Approximate values: calculated results with some random noise added.

Our approximate HSE06 hybrid DFT estimate of the dopant energy at the interface relative to that in bulk GaAs for Mg in place of Ga or In at the interface of In0.5Ga0.5P on GaAs(001) (1.56×10¹⁴ per cm²) is -0.11 eV.
With the approximate r2SCAN meta-GGA functional, the dopant energy at the interface relative to that in bulk Si0.5Ge0.5 for Zn substituting for Ge or Si at the interface between Si0.5Ge0.5 and the Ge(001) substrate (incorporated dose: 0.78x10^14 at/cm2) (remark: the alloy is an ordered stand-in) works out to about -0.33 eV.
With approximate HSE06 hybrid DFT, the dopant segregation energy (interface minus Si bulk) for a substitutional Sn impurity (Ge or Si site) at the Si0.75Ge0.25-on-Si(001) interface (incorporated dose: 1.69x10^14 at/cm2) (remark: the alloy is an ordered stand-in) is -0.01 eV.
Next is Pb_Ge or Pb_Si at the Ge/Si(111) interface (incorporated dose: 1.95x10^14 at/cm2), where approximate HSE06 hybrid DFT puts the dopant segregation energy (interface minus Ge bulk) at about -0.07 eV.
Q: What is the approximate r2SCAN meta-GGA dopant energy at the interface relative to that in bulk GaN for As in place of N at the interface of Al0.25Ga0.75N on GaN(0001) (0.71×10¹⁴ per cm²)? A: about 0.0 eV.
Evaluating the dopant energy at the interface relative to that in bulk GaAs for Cd_Al or Cd_Ga at the Al0.25Ga0.75As/GaAs(001) interface (incorporated dose: 0.78x10^14 at/cm2) with approximate r2SCAN meta-GGA gives about 0.0 eV.
When S_Ge or S_Si at the Ge/Si(110) interface (incorporated dose: 1.59x10^14 at/cm2) is treated with approximate r2SCAN meta-GGA, the dopant segregation energy (interface minus Ge bulk) is -0.01 eV.
When an interstitial oxygen impurity at the film-substrate interface of Si0.75Ge0.25 on Si(110) (incorporated dose: 1.19x10^14 at/cm2) (remark: the alloy is an ordered stand-in) is treated with approximate r2SCAN meta-GGA, the dopant energy at the interface relative to that in bulk Si0.75Ge0.25 is about 0.0 eV.
Estimated dopant segregation energy (interface minus Ge bulk) for Zn in place of Ge or Si at the interface of Ge on Si(110) (1.59×10¹⁴ per cm²) (approximate HSE06 hybrid DFT): 0.12 eV.
Result for Mg_Ge or Mg_Si at the Ge/Si(001) interface (incorporated dose: 1.69x10^14 at/cm2), approximate r2SCAN meta-GGA level, dopant segregation energy (interface minus Ge bulk): about 0.0 eV.
In the case of B in place of Al, Ga or In at the interface of In0.5Al0.5As on In0.5Ga0.5As(001) (1.44×10¹⁴ per cm²), the dopant energy at the interface relative to that in bulk In0.5Al0.5As from approximate r2SCAN meta-GGA is about -0.10 eV.
In this work, the dopant segregation energy (interface minus Si bulk) for a substitutional Tl impurity (Ge or Si site) at the Si0.75Ge0.25-on-Si(001) interface (incorporated dose: 0.84x10^14 at/cm2) (remark: the alloy is an ordered stand-in) at the approximate r2SCAN meta-GGA level is about 0.0 eV.
For Te in place of Ge or Si at the interface of Ge on Si(001) (1.69×10¹⁴ per cm²), the approximate HSE06 hybrid DFT dopant segregation energy (interface minus Si bulk) is 0.06 eV.
In approximate r2SCAN meta-GGA, the dopant segregation energy (interface minus Si bulk) associated with GaP on Si(001) with Al incorporated on Si sites at the interface (incorporated dose: 1.69x10^14 at/cm2) is about -1.07 eV.
Based on approximate r2SCAN meta-GGA, the dopant segregation energy (interface minus Si bulk) for a substitutional Pb impurity (Ge or Si site) at the Si0.75Ge0.25-on-Si(110) interface (incorporated dose: 0.6x10^14 at/cm2) (remark: the alloy is an ordered stand-in) is estimated at -0.04 eV.
Next is Si_Al or Si_Ga at the Al0.5Ga0.5As/GaAs(001) interface (incorporated dose: 0.78x10^14 at/cm2), where approximate r2SCAN meta-GGA puts the dopant energy at the interface relative to that in bulk GaAs at 0.13 eV.
